ML-HSE06 gives Cr3Cu2Ag8F25 [Pc] an α_el of 46.8 Å³ per formula unit.
ML-r2SCAN+U and HSE06 predicts that Se2NiGaO6 [R3] has an α_el of 15.4 Å³ per formula unit.